Rough figures, taken from calculations and perturbed at random

| Compound | Symmetry | Case | Functional | Remark | Result |
|---|---|---|---|---|---|
| monoclinic HfO2 | P21/c | S on O's site next to Ta on Hf's site | approximate DFT-HSE06 | a level of S_O–Ta_Hf may be missing | association energy ((S<sub>O</sub>-Ta<sub>Hf</sub>)<sup>+</sup> formed from S<sub>O</sub><sup>0</sup> + Ta<sub>Hf</sub><sup>+</sup>, positive = bound) -0.26 eV |
| rock-salt magnesium oxide | - | complex of a substitutional fluorine impurity at the oxygen site and a substitutional lithium impurity at the magnesium site (F<sub>O</sub>–Li<sub>Mg</sub>) | approximate DFT-HSE06 | - | association energy ((F<sub>O</sub>-Li<sub>Mg</sub>)<sup>0</sup> formed from F<sub>O</sub><sup>+</sup> + Li<sub>Mg</sub><sup>-</sup>, positive = bound) 1.05 eV |
| hexagonal lanthanum oxide | P-3m1 | complex of a substitutional aluminum impurity at the lanthanum site and a substitutional hafnium impurity at the lanthanum site (Al<sub>La</sub>–Hf<sub>La</sub>) | approximate DFT-HSE06 | a level of Hf_La(0) may be missing | association energy (neutral pair from neutral constituents, positive = bound) 0.47 eV |
| alpha-Al2O3 | R-3c | Ca on Al's site next to Ge on Al's site | approximate DFT-HSE06 | - | association energy ((Ca<sub>Al</sub>-Ge<sub>Al</sub>)<sup>+</sup> formed from Ca<sub>Al</sub><sup>0</sup> + Ge<sub>Al</sub><sup>+</sup>, positive = bound) 0.9 eV |
| wurtzite zinc oxide | P6<sub>3</sub>mc | complex of a substitutional magnesium impurity at the zinc site and the zinc vacancy (Mg<sub>Zn</sub>–V<sub>Zn</sub>) | approximate DFT-HSE06 | - | association energy ((Mg<sub>Zn</sub>-V<sub>Zn</sub>)<sup>0</sup> formed from Mg<sub>Zn</sub><sup>0</sup> + V<sub>Zn</sub><sup>0</sup>, positive = bound) -0.22 eV |
| wurtzite aluminum nitride | P6<sub>3</sub>mc | complex of a substitutional beryllium impurity at the aluminum site and a substitutional titanium impurity at the aluminum site (Be<sub>Al</sub>–Ti<sub>Al</sub>) | approximate DFT-HSE06 | - | association energy (neutral pair from neutral constituents, positive = bound) 3.21 eV |
| boron nitride (BN) | F-43m | complex of a substitutional silicon impurity at the boron site and the nitrogen vacancy (Si<sub>B</sub>–V<sub>N</sub>) | approximate DFT-HSE06 | v_N can rearrange into a lower defect | association energy ((Si<sub>B</sub>-V<sub>N</sub>)<sup>0</sup> formed from Si<sub>B</sub><sup>+</sup> + V<sub>N</sub><sup>-</sup>, positive = bound) 4.69 eV |
| β-silicon nitride | P6<sub>3</sub>/m | complex of antisite silicon on the nitrogen sublattice and the nitrogen vacancy (Si<sub>N</sub>–V<sub>N</sub>) | approximate DFT-HSE06 | - | association energy ((Si<sub>N</sub>-V<sub>N</sub>)<sup>3+</sup> formed from Si<sub>N</sub><sup>2+</sup> + V<sub>N</sub><sup>+</sup>, positive = bound) 0.09 eV |
| HfZrO4 | Pc | Ta on Hf's site next to Y on Zr's site, an ordered alloy | approximate DFT-HSE06 | - | association energy ((Ta<sub>Hf</sub>-Y<sub>Zr</sub>)<sup>-</sup> formed from Ta<sub>Hf</sub><sup>0</sup> + Y<sub>Zr</sub><sup>-</sup>, positive = bound) -0.54 eV |
| bixbyite indium oxide | - | complex of a substitutional nitrogen impurity at the oxygen site and a substitutional titanium impurity at the indium site (N<sub>O</sub>–Ti<sub>In</sub>) | approximate DFT-HSE06 | - | association energy ((N<sub>O</sub>-Ti<sub>In</sub>)<sup>0</sup> formed from N<sub>O</sub><sup>-</sup> + Ti<sub>In</sub><sup>+</sup>, positive = bound) 0.11 eV |
| bixbyite yttrium oxide | - | complex of a substitutional fluorine impurity at the oxygen site and a substitutional silicon impurity at the yttrium site (F<sub>O</sub>–Si<sub>Y</sub>) | approximate DFT-HSE06 | - | association energy ((F<sub>O</sub>-Si<sub>Y</sub>)<sup>2-</sup> formed from F<sub>O</sub><sup>-</sup> + Si<sub>Y</sub><sup>-</sup>, positive = bound) 1.2 eV |
| 4H-silicon carbide | - | complex of a substitutional nitrogen impurity at the carbon site and a substitutional sulfur impurity at the carbon site (N<sub>C</sub>–S<sub>C</sub>) | approximate DFT-HSE06 | - | association energy ((N<sub>C</sub>-S<sub>C</sub>)<sup>2+</sup> formed from N<sub>C</sub><sup>+</sup> + S<sub>C</sub><sup>+</sup>, positive = bound) -0.22 eV |
| monoclinic zirconia | P2<sub>1</sub>/c | complex of a substitutional magnesium impurity at the zirconium site and a substitutional scandium impurity at the zirconium site (Mg<sub>Zr</sub>–Sc<sub>Zr</sub>) | approximate DFT-HSE06 | - | association energy ((Mg<sub>Zr</sub>-Sc<sub>Zr</sub>)<sup>3-</sup> formed from Mg<sub>Zr</sub><sup>2-</sup> + Sc<sub>Zr</sub><sup>-</sup>, positive = bound) -0.18 eV |
| InGaZnO4 | P2/m | Mg on Zn's site next to Sn on Ga's site, an ordered alloy | approximate DFT-HSE06 | - | association energy (neutral pair from neutral constituents, positive = bound) -0.47 eV |
| wurtzite gallium nitride | - | complex of a substitutional arsenic impurity at the nitrogen site and a substitutional boron impurity at the gallium site (As<sub>N</sub>–B<sub>Ga</sub>) | approximate DFT-HSE06 | - | association energy ((As<sub>N</sub>-B<sub>Ga</sub>)<sup>0</sup> formed from As<sub>N</sub><sup>0</sup> + B<sub>Ga</sub><sup>0</sup>, positive = bound) 1.02 eV |
| cubic gallium arsenide | - | complex of a substitutional selenium impurity at the arsenic site and the arsenic vacancy (Se<sub>As</sub>–V<sub>As</sub>) | approximate DFT-HSE06 | the host may rearrange around Se_As–v_As(0); Se_As–v_As can rearrange into a lower defect; v_As can rearrange into a lower defect | association energy ((Se<sub>As</sub>-V<sub>As</sub>)<sup>0</sup> formed from Se<sub>As</sub><sup>+</sup> + V<sub>As</sub><sup>-</sup>, positive = bound) 0.69 eV |
| wurtzite beryllium oxide | P6<sub>3</sub>mc | complex of a substitutional fluorine impurity at the oxygen site and the oxygen vacancy (F<sub>O</sub>–V<sub>O</sub>) | approximate DFT-HSE06 | - | association energy ((F<sub>O</sub>-V<sub>O</sub>)<sup>0</sup> formed from F<sub>O</sub><sup>0</sup> + V<sub>O</sub><sup>0</sup>, positive = bound) 1.22 eV |
| hafnium silicate (HfSiO<sub>4</sub>) | I4<sub>1</sub>/amd | complex of a substitutional titanium impurity at the hafnium site and a substitutional yttrium impurity at the hafnium site (Ti<sub>Hf</sub>–Y<sub>Hf</sub>) | approximate DFT-HSE06 | - | association energy ((Ti<sub>Hf</sub>-Y<sub>Hf</sub>)<sup>+</sup> formed from Ti<sub>Hf</sub><sup>+</sup> + Y<sub>Hf</sub><sup>0</sup>, positive = bound) 0.05 eV |
| rutile (titanium dioxide) | - | complex of a substitutional aluminum impurity at the titanium site and the oxygen vacancy (Al<sub>Ti</sub>–V<sub>O</sub>) | approximate DFT-HSE06 | sensitive to the host's soft mode | association energy (Fermi level at the host's own trapped hole's level, positive = bound) 0.42 eV |
| c-boron arsenide | - | complex of a substitutional silicon impurity at the arsenic site and a substitutional silicon impurity at the arsenic site (Si<sub>As</sub>–Si<sub>As</sub>) | approximate DFT-HSE06 | - | association energy (neutral pair from neutral constituents, positive = bound) -0.12 eV |
| alpha-quartz silica | - | complex of a substitutional aluminum impurity at the silicon site and a substitutional carbon impurity at the oxygen site (Al<sub>Si</sub>–C<sub>O</sub>) | approximate DFT-HSE06 | Al_Si–C_O(-3) has rearranged away from the named sites; Al_Si–C_O(-3) may not be converged | association energy ((Al<sub>Si</sub>-C<sub>O</sub>)<sup>3-</sup> formed from Al<sub>Si</sub><sup>-</sup> + C<sub>O</sub><sup>2-</sup>, positive = bound) -1.86 eV |
| cubic diamond (carbon) | - | complex of a carbon self-interstitial and an interstitial hydrogen atom (C<sub>i</sub>–H<sub>i</sub>) | approximate DFT-HSE06 | - | association energy ((C<sub>i</sub>-H<sub>i</sub>)<sup>-</sup> formed from C<sub>i</sub><sup>0</sup> + H<sub>i</sub><sup>-</sup>, positive = bound) 3.33 eV |
| zinc-blende gallium phosphide | F-43m | complex of a substitutional magnesium impurity at the gallium site and an interstitial hydrogen atom (Mg<sub>Ga</sub>–H<sub>i</sub>) | approximate DFT-HSE06 | - | association energy ((Mg<sub>Ga</sub>-H<sub>i</sub>)<sup>0</sup> formed from Mg<sub>Ga</sub><sup>-</sup> + H<sub>i</sub><sup>+</sup>, positive = bound) 1.07 eV |
| c-silicon | - | complex of a sulfur substitutional and a tin substitutional (S<sub>Si</sub>–Sn<sub>Si</sub>) | approximate DFT-HSE06 | - | association energy (E<sub>F</sub> at the CBM, positive = bound) 0.2 eV |
| beta-Ga2O3 | C2/m | C on O's site next to Mg on Ga's site | approximate DFT-HSE06 | the host may rearrange around C_O–Mg_Ga(+1); the host may rearrange around C_O(+2) | association energy ((C<sub>O</sub>-Mg<sub>Ga</sub>)<sup>+</sup> formed from C<sub>O</sub><sup>2+</sup> + Mg<sub>Ga</sub><sup>-</sup>, positive = bound) 0.78 eV |
| zirconium silicate (ZrSiO<sub>4</sub>) | I4<sub>1</sub>/amd | complex of a substitutional aluminum impurity at the silicon site and a substitutional nitrogen impurity at the oxygen site (Al<sub>Si</sub>–N<sub>O</sub>) | approximate DFT-HSE06 | Al_Si–N_O(+4) has rearranged away from the named sites; N_O(+5) can rearrange into a lower defect; N_O(+5) may not be converged; the host may rearrange around N_O(+5) | association energy ((Al<sub>Si</sub>-N<sub>O</sub>)<sup>4+</sup> formed from Al<sub>Si</sub><sup>-</sup> + N<sub>O</sub><sup>5+</sup>, positive = bound) 4.77 eV |
| rhombohedral perovskite lanthanum aluminate | - | complex of the aluminum vacancy and an interstitial hydrogen atom (V<sub>Al</sub>–H<sub>i</sub>) | approximate DFT-HSE06 | the host may rearrange around v_Al–H_i(0) | association energy (neutral pair from neutral constituents, positive = bound) 6.21 eV |
| rutile tin dioxide | - | complex of a substitutional fluorine impurity at the oxygen site and the oxygen vacancy (F<sub>O</sub>–V<sub>O</sub>) | approximate DFT-HSE06 | - | association energy ((F<sub>O</sub>-V<sub>O</sub>)<sup>+</sup> formed from F<sub>O</sub><sup>+</sup> + V<sub>O</sub><sup>0</sup>, positive = bound) 0.25 eV |
| argutite (germanium dioxide) | - | complex of an interstitial hydrogen atom and an interstitial hydrogen atom (H<sub>i</sub>–H<sub>i</sub>) | approximate DFT-HSE06 | - | association energy ((H<sub>i</sub>-H<sub>i</sub>)<sup>2+</sup> formed from H<sub>i</sub><sup>+</sup> + H<sub>i</sub><sup>+</sup>, positive = bound) 0.31 eV |